Properties predicted by machine learning.

ML-r²SCAN+rVV10 run on (010)-oriented SnMgCs2S4 surface (space group C2) finished: E_surf = 0.24 J m⁻²
ML-r²SCAN+rVV10 run on Cs2Ba3Ag18 (space group R-3m), (11-20) surface finished: E_surf = 0.70 J m⁻²
ML-r²SCAN+rVV10 run on (122)-oriented MnSr2Te6 surface (space group Amm2) finished: E_surf = 0.44 J m⁻²
ML-DFT (r2SCAN) run on Mn2Ni3Si (space group P63/mmc), (21-30) surface finished: E_surf = 2.26 J m⁻²
ML-DFT (r2SCAN) run on (110)-oriented HgRuFe2 surface (space group P42/mcm) finished: E_surf = 1.27 J m⁻²
ML-DFT (r2SCAN) run on (110)-oriented RhSBr surface (space group F-43m) finished: E_surf = 0.58 J m⁻²
ML-DFT (r2SCAN) run on Al3Co2Ni3Pt (space group P63/mmc), (10-12) surface finished: E_surf = 2.05 J m⁻²
ML-r²SCAN+rVV10 run on (100)-oriented Ba3Sb2S7 surface (space group C2/c) finished: E_surf = 0.42 J m⁻²
ML-r²SCAN+rVV10 run on Sc4SiC2 (space group Cmcm), (130) surface finished: E_surf = 1.52 J m⁻²
ML-DFT (r2SCAN) run on (10-11)-oriented Ga2TiZr6 surface (space group P-62m) finished: E_surf = 1.81 J m⁻²
ML-DFT (r2SCAN) run on (112)-oriented Ir3Cu6Fe7Ba8O39 surface (space group P4/mmm) finished: E_surf = 0.95 J m⁻²
ML-r²SCAN+rVV10 run on Si3Cl8 (perchlorotrisilane) (space group F-43c), (110) facet finished: E_surf = 0.09 J m⁻²